crystal, symmetry, method, predicted E_g (direct) [eV]
orthorhombic Ca2MgIn6Si3P12, No. 26, ML-HSE06, 1.89
monoclinic Cs2CaZrTe4, No. 10, ML-r2SCAN, 0.49
C38H38O2, P-1, ML-r²SCAN+rVV10, 2.26
tetragonal Rb3Ta(O2)4, No. 121, ML-r2SCAN, 4.10